Machine-learning estimates for known or invented materials (not simulated directly).

## GaK2Sb2 in Pnma, orthorhombic
ML-r2SCAN+rVV10 results
formation energy per atom: -0.50 eV atom⁻¹